ML-DFT (r2SCAN) predicts that Au₁₂Rh₄Cu₃Al₂Hf₃ in #12 has an energy of formation of -0.43 eV per atom.
ML-r2SCAN+U predicts that Co₂OF₃ in #63 has an energy of formation of -1.95 eV per atom.
ML-DFT (r2SCAN) predicts that Zr₅Ni₄P₇Pd in #6 has an energy of formation of -1.12 eV per atom.
ML-DFT (r2SCAN) predicts that Ga₂YLaO₆ in #123 has an energy of formation of -2.90 eV per atom.
ML-r2SCAN+U gives CeCO₃F in #146 an energy of formation of -2.94 eV per atom.
ML-DFT (r2SCAN) gives Sr₂SbOsO₆ in #12 an energy of formation of -2.07 eV per atom.
ML-DFT (r2SCAN) predicts that In₂Al₇Nb₇Ca₁₄O₄₅ in #1 has an energy of formation of -3.16 eV per atom.
ML-r2SCAN+U gives CrMgF₅ in #15 an energy of formation of -3.33 eV per atom.